ordered Ca₂ZnSe₁.₇₅S₁.₂₅ [R3m, no. 160]
functional: ML-r²SCAN and r²SCAN+rVV10
optical dielectric constant: 5.49

YTl₂CsI₆ [R3, no. 146]
functional: ML-DFT-r2SCAN
electronic contribution to the dielectric constant from r2SCAN: 3.90

SnGaInMgAs₂P₂ [P4̄2₁m, no. 113]
functional: ML-DFT-r2SCAN
electronic contribution to the dielectric constant from r2SCAN: 10.0

Fe₃P₂O₈ [P2₁/c, no. 14]
functional: ML-HSE06, on the structure from r²SCAN+U
optical dielectric constant: 3.00

U₂RbO₆ [Imma, no. 74]
functional: ML-DFT-r2SCAN
electronic contribution to the dielectric constant from r2SCAN: 4.43

SnMg₂Te₄ [P1̄, no. 2]
functional: ML-r²SCAN and r²SCAN+rVV10
optical dielectric constant: 8.6

Nd₂₄C₂O₃₅ [P1̄, no. 2]
functional: ML-DFT-HSE06
optical dielectric constant: 3.88

AlZnAsS [R3m, no. 160]
functional: ML-r²SCANh
optical dielectric constant: 6.52

Gd₅O₁₀Se₂Br₃ [C2/m, no. 12]
functional: ML-DFT-r2SCAN
electronic contribution to the dielectric constant from r2SCAN: 3.95

TiMnCaO₄ [Imma, no. 74]
functional: ML-r²SCAN+U and HSE06
optical dielectric constant: 4.15

RuNiF₆ [R3̄, no. 148]
functional: ML-DFT-HSE06
optical dielectric constant: 2.79

Zn₃TeO₆ [P2₁/c, no. 14]
functional: ML-DFT-HSE06
optical dielectric constant: 3.91

NbMgYBaO₆ [P1, no. 1]
functional: ML-DFT-HSE06
optical dielectric constant: 4.04

YSc(BO3)2 [R-3]
functional: ML-DFT-r2SCAN
electronic contribution to the dielectric constant from r2SCAN: 3.40

AlScCN₂F₄ [C2/m, no. 12]
functional: ML-DFT-r2SCAN
optical dielectric constant: 2.64

MgSrS₂ [Pnma, no. 62]
functional: ML-r²SCAN and r²SCAN+rVV10
optical dielectric constant: 4.38

AuZrO₂ [C2/m, no. 12]
functional: ML-HSE06, on the structure from r²SCAN
HSE06 electronic dielectric constant: 6.62

UKCsF₆ [P312, no. 149]
functional: ML-DFT-HSE06
optical dielectric constant: 1.96

ScCuGeSe₄ [I4̄, no. 82]
functional: ML-DFT-r2SCAN
electronic contribution to the dielectric constant from r2SCAN: 7.79

Ca₆Ge₂NF [Fm3̄m, no. 225]
functional: ML-DFT-HSE06
optical dielectric constant: 12.5

Mo₂Ca₃Sr₄H₄N₁₀ [I4₁/amd, no. 141]
functional: ML-DFT-HSE06
optical dielectric constant: 4.60

LiYS₂ [P2₁2₁2₁, no. 19]
functional: ML-DFT-r2SCAN
optical dielectric constant: 5.35

Al₂ZnS₄ [R32, no. 155]
functional: ML-DFT-r2SCAN
electronic contribution to the dielectric constant from r2SCAN: 4.46

CdSb₂O₆ [P3̄1m, no. 162]
functional: ML-DFT-HSE06
optical dielectric constant: 3.65